Machine-learning estimates, not calculations

cubic Y2O3 in Ia-3, B on Y's site next to Hf on Y's site | ML-hybrid DFT (HSE06) | binding energy (positive if they attract) (B_Y(-1) + Hf_Y(0) → B_Y–Hf_Y(-1)) 0.85 eV
diamond-cubic germanium, nearest-neighbor Si_Ge–C_i pair | ML-estimated hybrid DFT (HSE06) (remark: shallow levels aren't counted) | transition level above valence band (+1/0) 0.04 eV
rock-salt zirconium(III) nitride, migration of the Na_Zr–v_Zr pair | estimated DFT (r2SCAN) | migration barrier 3.34 eV
wurtzite BeO in P63mc, C on O's site next to Ga on O's site | estimated hybrid DFT (HSE06) (remark: shallow levels aren't counted) | transition level below conduction band (-3/-4) 2.01 eV
zinc-blende AlAs in F-43m, Ti on Al's site next to interstitial Li | surrogate hybrid DFT (HSE06) | binding energy (positive if they attract) (Ti_Al(0) + Li_i(+1) → Ti_Al–Li_i(+1)) 0.16 eV
sphalerite-type cadmium(II) telluride, nearest-neighbor Ge_Cd–Y_Cd pair | ML-estimated hybrid DFT (HSE06) | binding energy (positive if they attract) (Ge_Cd(0) + Y_Cd(+1) → Ge_Cd–Y_Cd(+1)) 0.2 eV
zinc-blende indium monophosphide in F-43m, nearest-neighbor Ti_In–Cl_i pair | ML-hybrid DFT (HSE06) | binding energy (positive if they attract) (Ti_In(+1) + Cl_i(0) → Ti_In–Cl_i(+1)) 0.5 eV
4H-carborundum in P6_3mc, nearest-neighbor Al_C–Pt_Si pair | ML-predicted hybrid DFT (HSE06) (remark: shallow levels aren't counted) | transition level below conduction band (-1/-2) 0.78 eV
HfSiO4 in I41/amd, Mg on Hf's site next to Ti on Si's site | surrogate hybrid DFT (HSE06) (remark: shallow levels aren't counted) | transition level above valence band (-1/-2) 1.13 eV
diamond cubic elemental silicon in Fd-3m, nearest-neighbor P_Si–Na_i pair | estimated hybrid DFT (HSE06) | binding energy (positive if they attract) (P_Si(+1) + Na_i(+1) → P_Si–Na_i(+2)) -0.54 eV
diamond-cubic carbon, S diffusing interstitially, 2- charge state | estimated DFT (r2SCAN) | migration barrier 4.07 eV
zircon-type ZrSiO4, nearest-neighbor Ba_Si–Cd_Zr pair | ML-hybrid DFT (HSE06) | binding energy (positive if they attract) (Ba_Si(-1) + Cd_Zr(-2) → Ba_Si–Cd_Zr(-3)) 0.08 eV
hexagonal boron nitride, nearest-neighbor Sn_B–W_B pair | ML-estimated hybrid DFT (HSE06) | binding energy (positive if they attract) (Sn_B(+1) + W_B(+3) → Sn_B–W_B(+4)) -2.12 eV
Al2O3 in R-3c, Sb migration by the interstitial mechanism, corundum, charge +1 | ML-DFT (r2SCAN) | migration barrier 1.89 eV
orthorhombic disilicon dinitride oxide, Fe diffusing interstitially, 1+ charge state | estimated DFT (r2SCAN) | migration barrier 0.47 eV
zinc-blende GaAs in F-43m, W on Ga's site next to interstitial N | ML-hybrid DFT (HSE06) | binding energy (positive if they attract) (between neutral defects) 1.44 eV
cubic magnesium monoxide in Fm-3m, nearest-neighbor F_O–Y_Mg pair | estimated hybrid DFT (HSE06) (remark: shallow levels aren't counted) | transition level above valence band (+2/+1) 5.69 eV
zinc-blende SiGe in F-43m, interstitial F next to interstitial vanadium (V, which isn't a vacancy), an ordered alloy | ML-predicted hybrid DFT (HSE06) | binding energy (positive if they attract) (Fermi level at the valence band's top) 0.32 eV
TaC in Fm-3m, Pd migration by the vacancy mechanism, rock-salt, on C's site, paired with a vacancy of C | surrogate DFT (r2SCAN) | migration barrier 3.94 eV
2H-MoS2 in P63/mmc, Cl on S's site next to La on Mo's site | ML-hybrid DFT (HSE06) | binding energy (positive if they attract) (Cl_S(+1) + La_Mo(-1) → Cl_S–La_Mo(0)) 0.92 eV
orthorhombic hafnium dioxide in Pca2_1, nearest-neighbor W_Hf–v_O pair | ML-hybrid DFT (HSE06) (remark: shallow levels aren't counted) | transition level above valence band (+2/+1) 3.47 eV
wurtzite aluminium nitride, nearest-neighbor Hf_Al–Li_i pair | estimated hybrid DFT (HSE06) | binding energy (positive if they attract) (between neutral defects) 1.49 eV
Cu2O in Pn-3m, Ta migration by the interstitial mechanism, cuprite, charge +1 | ML-predicted hybrid DFT (HSE06) | migration barrier 1.15 eV
alpha-gallium mononitride, Hf atom occupying a Ga lattice site next to vanadium in an interstitial position | surrogate hybrid DFT (HSE06) (remark: shallow levels aren't counted) | transition level below conduction band (+3/+2) 1.67 eV
hexagonal lanthanum(III) oxide, nearest-neighbor Ge_La–Fe_i pair | surrogate hybrid DFT (HSE06) (remark: shallow levels aren't counted) | transition level above valence band (+1/0) 3.18 eV
monoclinic ZrO2 in P21/c, interstitial Be next to interstitial O | surrogate hybrid DFT (HSE06) (remark: shallow levels aren't counted) | transition level above valence band (0/-2) 4.82 eV
monoclinic gallia, nearest-neighbor Te_O–Be_i pair | estimated hybrid DFT (HSE06) | binding energy (positive if they attract) (between neutral defects) 0.37 eV
CuAu-I ordered InGaAs2 in P-4m2, interstitial Co next to interstitial Cu, an ordered alloy | ML-predicted hybrid DFT (HSE06) | binding energy (positive if they attract) (between neutral defects) -0.09 eV
quartz (silicon(IV) oxide) in P3_221, nearest-neighbor Ge_Si–Cu_i pair | ML-estimated hybrid DFT (HSE06) (remark: shallow levels aren't counted) | transition level above valence band (+2/+1) 1.32 eV
zinc-blende gallium(III) antimonide in F-43m, nearest-neighbor La_Ga–Ti_Ga pair | ML-estimated hybrid DFT (HSE06) | binding energy (positive if they attract) (La_Ga(0) + Ti_Ga(+1) → La_Ga–Ti_Ga(+1)) 0.09 eV
zinc-blende gallium monophosphide, Ni diffusing interstitially, 2+ charge state | ML-DFT (r2SCAN) | migration barrier 0.95 eV
rock-salt titanium(IV) carbide, migration of the H_Ti–v_Ti pair | ML-DFT (r2SCAN) | migration barrier 3.6 eV